Rough figures, taken from calculations and perturbed at random.

The transition level ε(−/2−) measured down from the CBM that approximate HSE assigns to the Sn–vacancy complex (SnHf–VO) in monoclinic hafnia (No. 14) is 0.50 eV.
Applied to a beryllium divacancy (VBe–VBe) in wurtzite beryllia (remark: v_Be–v_Be can rearrange into a lower defect), approximate HSE gives the transition level ε(−/2−) measured down from the CBM as about 6.84 eV.
At the approximate HSE level, the transition level ε(0/−) measured down from the CBM for Nb on Zr's site next to Y on Zr's site in monoclinic ZrO2 (P21/c) is 1.1 eV.
Turning to the Al–N complex (AlGa–NO) in InGaZnO<sub>4</sub> (IGZO) (No. 10, modeled as an ordered alloy) (remark: Al_Ga–N_O(+4) has rearranged away from the named sites; Al_Ga–N_O(+4) may not be converged), the approximate HSE transition level ε(4+/2+) measured down from the CBM amounts to 2.02 eV.
Within the approximate HSE approximation, the transition level ε(−/3−) measured down from the CBM for the Ba–Cu complex (Ba<sub>Hf</sub>–Cu<sub>i</sub>) in monoclinic hafnia (No. 14) takes the value 0.55 eV.
In approximate HSE, the transition level ε(4+/3+) measured down from the CBM associated with the Ga–N complex (GaHf–NO) in HfZrO<sub>4</sub> (HZO) (No. 7, modeled as an ordered alloy) (remark: Ga_Hf–N_O(+4) has rearranged away from the named sites) is about 4.36 eV.
For the C–F complex (C<sub>O</sub>–F<sub>i</sub>) in monoclinic hafnia (remark: the host may rearrange around C_O–F_i(-1); C_O–F_i can rearrange into a lower defect), the approximate HSE transition level ε(0/−) measured down from the CBM is about 2.01 eV.
Estimated donor ionization energy (+/0) for Li on Ga's site next to S on N's site in wurtzite GaN (P63mc) (approximate HSE): 2.9 eV.
The predicted donor ionization energy (+/0) for the Hf–Mg complex (HfZr–MgZr) in monoclinic zirconium dioxide (No. 14) (remark: the host may rearrange around Hf_Zr–Mg_Zr(+1)), using approximate HSE, is 4.41 eV.
What does approximate HSE give for the transition level ε(2+/+) measured down from the CBM of Ga on Mg's site next to a vacancy of Mg in MgO (Fm-3m)? 5.90 eV.
Note on the F–Y complex (FO–YHf) in monoclinic hafnia (No. 14): donor ionization energy (+/0) with approximate HSE is 5.69 eV.
The approximate HSE data give the transition level ε(4+/2+) measured down from the CBM for the C–Li complex (CO–LiGa) in monoclinic gallium(III) oxide (remark: C_O–Li_Ga(+4) has rearranged away from the named sites) as 1.4 eV.
For the P–vacancy pair (E center) (PGe–VGe) in germanium-I, the transition level ε(0/−) measured down from the CBM at the approximate HSE level of theory is -0.07 eV.
When the Mg–O complex (MgGa–OAs) in zinc-blende gallium(III) arsenide is treated with approximate HSE, the transition level ε(0/−) measured down from the CBM is about -0.83 eV.
